Estimates, from a fitted model

For each compound: ML-estimated lattice constant a [Å]; ML-estimated thermal conductivity [W/(m K)]
BaAl2Se4 (P-3m1) is 7.64, 1.41
N2H8PtBr5.88I0.12 (Fm-3m) is 9.40, 1.14
AsSn3 (P63/mmc) is 5.406, 19.3
Cr2Ge3Mg3O12 (Ia-3d) is 11.37, 4.21
TaNbRu (P63/mmc) is 4.141, 17.3
Ge6Ni6Ti (P6/mmm) is 5.417, 10.6
As2Se2O (R3m) is 6.026, 1.20
TmPSi (P4/nmm) is 3.972, 15.7
Fe4.95SiB2Ru0.05 (I4/mcm) is 5.776, 12.6
Na0.99Fe0.61Ni0.39O2 (R-3m) is 3.106, 5.6
Co3GeInOSe (R-3m) is 4.883, 2.02
F6FeKMn (Fd-3m) is 9.50, 2.39
HfInIrCo (F-43m) is 6.56, 24.5
Ta0.33Si0.055Ge0.165Al0.45 (P63/mmc) is 5.312, 11.0
La3Ni4 (R-3) is 10.55, 5.7
InV2W (Fm-3m) is 6.177, 12.7